- HfZrSb [P4/nmm]: ML-DFT-HSE06 estimated band gap 0.00 eV
- RbLiMoO₄ [Cc], interstitial H atom (Hᵢ), at the allowed chemical potentials that minimize its formation energy: ML-r2SCAN with HSE06 band edges (remark: further charges may be stable) formation energy with Fermi level in mid gap 1.01 eV
- CsCuS₄ [P2₁2₁2₁]: ML-r2SCAN+rVV10 electron effective mass 1.70 electron masses
- Bi₂In₄S₉ [P-3c1], Mn incorporated on the In sublattice (Mn_In): ML-DFT-HSE06 (remark: further charges may be stable) transition level above valence band (0/-1) 0.51 eV
- K₃Sr(PO₄)₂ [C2/m]: ML-DFT-r2SCAN hole mass 5.3 m_e
- Pt [Fm-3m], dilute Ta solute: ML-DFT-r2SCAN heat of solution from its element -3.84 eV
- P₆Br₄Cl₈O₃ [P1]: ML-HSE06+D3 estimated band gap 4.13 eV
- PdZn [P4/mmm]: ML-DFT-r2SCAN bulk modulus 161 GPa
- a-Si₀.₆Sr₀.₂₂Al₀.₁₈O₁.₆₉: ML-DFT-r2SCAN (remark: a learned potential made the glass) formation energy -3.08 eV/atom
- CH₄LiN₃ [P2₁/c], calculated at 300 K: ML-r2SCAN+rVV10 isotopically pure lattice thermal conductivity 4.1 W/(m K)
- TiSiO4 [F-43m], F on O's site: ML-r2SCAN with HSE06 band edges (remark: further charges may be stable) transition level above valence band (0/-1) 5.30 eV
- Au₃SbS₂ [Immm], (0 0 1) facet: ML-RPBE work function 4.77 eV